Estimated by a model fitted to DFT

Task: estimate the ML-estimated HSE06 hybrid DFT result for a defect pair of a missing Hf atom and P incorporated on the O sublattice in hafnium oxide (Pca21, No. 29).
Answer: binding energy Eb for Fermi energy at the conduction band edge (> 0 is attractive) 0.12 eV

Q: What does ML-estimated HSE06 hybrid DFT give for a defect pair of Te incorporated on the O sublattice and Hf incorporated on the Y sublattice in cubic yttrium oxide (Ia-3, No. 206) (remark: shallow levels aren't counted)?
A: The (5+/3+) level relative to the valence band maximum is 0.44 eV.

Task: estimate the estimated HSE06 hybrid DFT result for a defect pair of interstitial Li and Y incorporated on the Ga sublattice in beta-gallium oxide.
Answer: binding energy Eb for Fermi level at the host's own trapped hole's level (> 0 is attractive) 0.07 eV

Task: estimate the ML-predicted HSE06 hybrid DFT result for a defect pair of O incorporated on the N sublattice and Hf incorporated on the Ga sublattice in wurtzite gallium nitride (P63mc, No. 186) (remark: shallow levels aren't counted).
Answer: (2+/0) level relative to the valence band maximum 3.06 eV

Q: What does ML-HSE06 hybrid DFT give for Te on O's site next to Y on Si's site in α-quartz SiO2 (P3221) (remark: shallow levels aren't counted)?
A: The (0/-) level relative to the valence band maximum is 3.92 eV.

Task: estimate the ML-estimated HSE06 hybrid DFT result for a defect pair of Se incorporated on the O sublattice and Ca incorporated on the Al sublattice in corundum (alumina).
Answer: binding energy Eb for Ca_Al (q = 0) + Se_O (q = +2) -> (Ca_Al-Se_O) (q = +2) (> 0 is attractive) 2.05 eV

Task: estimate the surrogate HSE06 hybrid DFT result for a defect pair of interstitial F and Li incorporated on the In sublattice in bixbyite indium oxide (Ia-3, No. 206) (remark: shallow levels aren't counted).
Answer: (+/0) level relative to the valence band maximum 0.61 eV

Task: estimate the ML-estimated HSE06 hybrid DFT result for interstitial Co next to interstitial vanadium (V, which isn't a vacancy) in diamond cubic Si (Fd-3m).
Answer: binding energy Eb for Fermi energy at the conduction band edge (> 0 is attractive) 0.93 eV